ML-r2SCAN predicts that NaB3O5 (Pna21) (remark: without LO-TO splitting) has a top zone-centre optical mode of 1543 cm^-1. ML-r2SCAN gives Ca2HgP2 (Cmc21) (remark: without LO-TO splitting) a top zone-centre optical mode of 299 cm^-1. ML-r2SCAN predicts that Ca4Zn15P40PdRu2 (P-1) (remark: without LO-TO splitting) has a top zone-centre optical mode of 482 cm^-1. ML-r2SCAN predicts that Li9CdSb3O13 (P1) (remark: without LO-TO splitting) has a top zone-centre optical mode of 711 cm^-1. ML-r2SCAN gives CuHg2GaS4 (I-4) (remark: without LO-TO splitting) a top zone-centre optical mode of 338 cm^-1. ML-r²SCAN+rVV10 predicts that MgH13C9I2N3 (Pnma) (remark: without LO-TO splitting) has a top zone-centre optical mode of 3396 cm^-1. ML-HSE06 predicts that YLuO3 (Pnma) (remark: without LO-TO splitting) has a top zone-centre optical mode of 655 cm^-1. ML-r2SCAN gives Ba2SrIn2N4 (Cm) (remark: without LO-TO splitting) a top zone-centre optical mode of 579 cm^-1. ML-HSE06 predicts that TiS3O8 (Ia-3) (remark: without LO-TO splitting) has a top zone-centre optical mode of 1173 cm^-1. ML-HSE06 predicts that Na2Ba2(SO4)3 (I213) (remark: without LO-TO splitting) has a top zone-centre optical mode of 1196 cm^-1. ML-r2SCAN predicts that Li6BeAgO5 (C2/m) (remark: without LO-TO splitting) has a top zone-centre optical mode of 815 cm^-1. ML-r2SCAN gives HfP2O6 (Pa-3) (remark: without LO-TO splitting) a top zone-centre optical mode of 1244 cm^-1. ML-r2SCAN gives Na4PbO4 (Cmcm) (remark: without LO-TO splitting) a top zone-centre optical mode of 585 cm^-1. ML-r2SCAN gives Li2SrO2 (Pnma) (remark: without LO-TO splitting) a top zone-centre optical mode of 632 cm^-1. ML-r²SCAN+rVV10 gives NpIn2Se4 (P-3) (remark: without LO-TO splitting) a top zone-centre optical mode of 222 cm^-1. ML-r2SCAN predicts that Bi2BeO4 (P4/ncc) (remark: without LO-TO splitting) has a top zone-centre optical mode of 798 cm^-1.